ML estimates for real and hypothetical materials (not calculations).

ML-r2SCAN+rVV10 run on Ca3PdGe3 (C2/m, No. 12), (0 0 1) slab finished: electron work function = 3.1 eV